Machine-learning estimates, not calculations

At the ML-estimated HSE06 level, a complex of substitutional P on the Y sublattice and substitutional Si on the Y sublattice in bixbyite Y2O3 shows a fixed-charge binding energy for P_Y(+2) + Si_Y(+1) → P_Y–Si_Y(+3) of 0.83 eV.
At the ML-HSE06 level, I at a site normally held by O directly beside substitutional Sn on the In site in InGaZnO4 (P2/m) (an ordered alloy) shows a pair binding energy for a Fermi level at mid-gap of -0.58 eV.
At the estimated HSE06 level, a complex of Li substituting for Si and Re substituting for Si in α-quartz SiO2 shows a defect-pair binding energy for Li_Si(0) + Re_Si(+2) → Li_Si–Re_Si(+2) of 2.35 eV.
At the estimated HSE06 level, an interstitial vanadium atom neighboring an interstitial Mn atom in beta-Ga$_{2}$O$_{3}$ shows an E$_{b}$ for Fermi level at the host's own trapped hole's level (energy cost of separating the pair) of -2.57 eV.
At the ML-predicted HSE06 level, a Hf atom occupying a Zn site beside substitutional Ca on the Zn sublattice in sphalerite ZnTe shows a binding energy with the Fermi level at the valence band's top of 0.11 eV.
According to estimated HSE06, the Ge_In-S_O complex in cubic In2O3 has a binding energy with the Fermi level at the host's own trapped hole's level of -1.13 eV.
At the estimated HSE06 level, Na substituting for Zn next to Al at a site normally held by Zn in zinc-blende ZnS shows a binding energy when E_F lies at mid-gap of 0.52 eV.
At the ML-predicted HSE06 level, Mo on Ti's site next to Ni on Ti's site in tetragonal SrTiO3 (I4/mcm) shows an energy gain upon Mo_Ti(0) + Ni_Ti(-2) → Mo_Ti–Ni_Ti(-2) of -0.04 eV.
At the surrogate HSE06 level, a Be_Sn substitution paired with an Y_Sn substitution in litharge-type SnO shows a neutral-state association energy of 0.64 eV.
At the ML-HSE06 level, the Mg_Hf-Cr_i pair in monoclinic HfO2 (P21/c) shows a binding energy (positive if they attract) (Mg_Hf(-2) + Cr_i(-1) → Mg_Hf–Cr_i(-3)) of 0.04 eV.
According to ML-predicted HSE06, S on Ge's site next to interstitial O in diamond-cubic Ge (Fd-3m) has a binding energy (positive if they attract) (Fermi level at the valence band's top) of 0.46 eV.
According to estimated HSE06, Si at a site normally held by N immediately neighbouring substitutional As on the N site in wurtzite AlN has a defect-pair binding energy for As_N(+1) + Si_N(+2) → As_N–Si_N(+3) of 1.51 eV.
At the estimated HSE06 level, substitutional Re on the Zr site directly beside substitutional La on the Hf site in Hf0.5Zr0.5O2 in hafnia's polar orthorhombic form, with Hf and Zr in alternate (001) planes shows an energy gain upon La_Hf(-1) + Re_Zr(-4) → La_Hf–Re_Zr(-5) of -0.2 eV.
At the ML-estimated HSE06 level, Y on the Si site beside a Cd atom occupying a Si site in zircon, ZrSiO4 shows a binding energy (attraction positive) for Cd_Si(-1) + Y_Si(-1) → Cd_Si–Y_Si(-2) of -0.04 eV.
At the estimated HSE06 level, interstitial C beside Zn substituting for O in wurtzite ZnO shows a binding energy (positive if they attract) (Zn_O(+4) + C_i(+2) → Zn_O–C_i(+6)) of -1.66 eV.
At the ML-HSE06 level, a nearest-neighbor pair of interstitial Ni and a Sc atom occupying a Si site in diamond cubic Si (Fd-3m) shows a binding energy, neutral complex from neutral partners of 0.72 eV.